{"formula": "Ag2HgSiTe2Se2", "sg": "C2", "case": "interstitial Li", "xc": "an ML model of the study of a defect (r2SCAN+rVV10, against HSE06's band edges)", "remark": "further charges may be stable", "defect formation enthalpy at mid-gap EF under the growth conditions most favourable to the defect [eV]": 0.5}
{"formula": "IrLaPb2O6", "sg": "Fm-3m", "xc": "ML-DFT (r2SCAN)", "remark": "without LO-TO splitting", "highest phonon wavenumber at q = 0 (without LO–TO splitting) [cm-1]": 710}
{"formula": "MgEr2Se4 spinel", "case": "neutral erbium-site vacancy, Er-rich regime", "xc": "ML-r2SCAN+rVV10", "E_form [eV]": 9.1}
{"formula": "Ca (111)/BaF2 (111) interface", "xc": "ML-r2SCAN+rVV10 with HSE06 band edges", "electron injection barrier [eV]": 1.3}